Machine-learning estimates, not calculations

surrogate r2SCAN+rVV10 gives Im-3m Nb(100) on P63mc CdSe(11-20) (remark: this method failed a lab check: work of separation) a separation work of 2.3 J m⁻². surrogate r2SCAN+rVV10 predicts that V3Si(111) [Pm-3n] on top of ZrSe2(0001) [P-3m1] (remark: this method failed a lab check: work of separation) has a separation work of 2.3 J m⁻². surrogate r2SCAN+rVV10 gives Pd3Sn(100) [Pm-3m] on top of SnTe(100) [Fm-3m] (remark: this method failed a lab check: work of separation) a separation work of 2.2 J m⁻². surrogate r2SCAN+rVV10 predicts that MnIr(101) [P4/mmm] on top of ScNbO4(010) [P2/c] (remark: this method failed a lab check: work of separation) has a separation work of 1.3 J m⁻².